Within ML-r²SCAN, amorphous Ta47Bi37Zn10Al6 oxide (remark: a learned potential made the glass) is found to have a dielectric constant κ (static) of 22.5.
amorphous Si53Ta34Ti13 oxynitride with 32% N was studied in ML-r²SCAN (remark: a learned potential made the glass), where its dielectric constant κ (static) equals 11.6.
Within ML-r²SCAN, amorphous K$_{2}$O-La$_{2}$O$_{3}$-TiO$_{2}$ (molar ratio 66.3:26:7.7) (remark: a learned potential made the glass) is found to have a dielectric constant κ (static) of 13.5.
amorphous S$_{35}$Ge$_{28}$Te$_{28}$Sb$_{9}$ was studied in ML-r²SCAN (remark: a learned potential made the glass), where its dielectric constant κ (static) equals 16.6.